Surrogate-model predictions

{"compound": "4H-silicon carbide", "space_group": "P63mc, no. 186", "system": "boron substitutional on silicon adjacent to a strontium substitutional on silicon", "method": "ML-predicted HSE06", "remark": "shallow levels aren't counted", "transition level above valence band (+1/0) [eV]": 0.45}